Machine-learning estimates, not calculations

We ran estimated HSE06 on the (N_O + Ni_Hf) complex in baddeleyite-type hafnia and found that its Eb for Fermi energy at mid-gap (isolated defects minus complex) is -0.39 eV.